Estimates, from a fitted model

# ML-estimated bandgap [eV]; ML-estimated average atomic volume [Å³]; ML-estimated highest zone-centre phonon frequency [cm⁻¹]; ML-estimated Knoop hardness [GPa]; ML-estimated thermal conductivity [W/(cm K)]
Li10Mg3Te2O12 is 4.42, 10.68, 733, 4.7, 0.0222
ZrFe2O5 is 2.03, 11.26, 745, 9, 0.062
SnSb2O6 (C2/c, no. 15) is 2.86, 12.81, 761, 9, 0.056
LiCdSb is 0.62, 24.1, 231, 2.1, 0.0312
Ce0.99Gd0.01O2 is 3.25, 13.25, 475, 9, 0.109
Si0.93S0.07 is 1.09, 20.1, 535, 9, 0.144
BiOBr0.9I0.1 is 2.29, 21.3, 488, 1.3, 0.0088
Na2HgGeSe4 is 2.09, 25.4, 298, 1.1, 0.0058